Machine-learning estimates, not calculations

formula, symmetry, case, theory, remark, result
4H-SiC, P63mc, complex of B replacing a Si atom and a Mg_Si substitution, ML-estimated HSE06, shallow levels aren't counted, location of ε(0/-1) above the valence band edge 0.7 eV
polar orthorhombic HfO2, Pca21, nearest-neighbor pair of Ti in place of one Hf atom and a Ta_Hf substitution, ML-predicted HSE06, shallow levels aren't counted, -2/-3 ionization level above the VBM 5.43 eV
monoclinic ZrO2, -, one C atom in place of a host Zr atom adjacent to the Ca_Zr substitutional defect, surrogate HSE06, shallow levels aren't counted, -4/-6 ionization level above the VBM 5.18 eV